# Learned estimates of DFT results for real and hypothetical materials

ML-r2SCAN gives a neutral missing Mg atom (v(Mg)) in Eu1 Mg1 Si1 in Pnma, orthorhombic (Mg-rich growth conditions) an E_form of 1.35 eV. ML-r2SCAN gives a neutral W vacancy in WNi2Pd6 in C2/m (W-rich) an E_form of 1.38 eV. ML-r²SCAN+rVV10 predicts that a neutral missing N atom (v(N)) in C8H11ClN4S in P-1, triclinic (N-rich growth conditions) has an E_form of 1.18 eV. ML-r2SCAN gives a neutral O vacancy in Pb2Sb2O7 in Ima2 (O-rich) an E_form of 2.89 eV.